LaPb$_{3}$/H-terminated diamond(110) / ML-r²SCAN / interfacial energy γ -0.4 J m⁻²